According to ML-r²SCAN+rVV10, amorphous W₃₃Si₂₀S₄₇ (at.%) (remark: a learned potential made the glass) has an energy of formation of -0.41 eV per atom.